Task: estimate the ML-r2SCAN with HSE06's shift result for glassy hafnium magnesium zirconium oxynitride (Mg/(Hf+Mg+Zr) = 0.21, Zr/(Hf+Mg+Zr) = 0.07, N/(N+O) = 0.31) (remark: a learned potential made the glass; this method failed a lab check).
Answer: estimated Eg (Tauc) 3.67 eV

Q: What does ML-r2SCAN and PBEsol+U give for monoclinic Bi4S5Se (P2_1/m)?
A: The low-frequency dielectric constant is 79.

Q: What does ML-DFT-HSE06 give for tetragonal Cu5GaO12Ru6 (P4/mmm)?
A: The estimated energy gap is 0.08 eV.

Q: What does ML-DFT-r2SCAN give for rhombohedral Au3MgZn3 (R-3) (remark: without LO-TO splitting)?
A: The highest-frequency Γ mode without LO–TO splitting is 221 1/cm.